According to ML-r2SCAN, monoclinic RbBi5S8 [C2/m] (at 300 K) has an isotopically pure lattice thermal conductivity of 0.59 W/(m K). At the ML-r2SCAN level, cubic CaNb2O6 [Fm-3m] shows a mean lattice thermal conductivity with one isotope of each element at 300 K by the Boltzmann equation in r2SCAN of 4.9 W/(m K). At the ML-r2SCAN+rVV10 level, RbFrTe [P4/nmm] shows a mean lattice thermal conductivity with one isotope of each element at 300 K by the Boltzmann equation in r2SCAN of 0.62 W/(m K). According to ML-r2SCAN, triclinic Hf3SnO8 [P1] (temperature: 300) has a mean lattice thermal conductivity with one isotope of each element at 300 K by the Boltzmann equation in r2SCAN of 8.0 W/(m K). According to ML-r2SCAN, triclinic HgMoO4 [P-1] (at 300 K) has an isotopically pure lattice thermal conductivity of 1.40 W/(m K). At the ML-r2SCAN+U level, rhombohedral Cs2PuCo2F10 [R3] (at 300 K) shows an isotopically pure lattice thermal conductivity of 1.05 W/(m K). According to ML-r2SCAN+rVV10, TlBiSe2 [R-3m] (at 300 K) has an isotopically pure lattice thermal conductivity of 1.06 W/(m K). At the ML-r2SCAN+rVV10 level, cubic CaPb15Se16 [Im-3m] shows a mean lattice thermal conductivity with one isotope of each element at 300 K by the Boltzmann equation in r2SCAN of 1.15 W/(m K).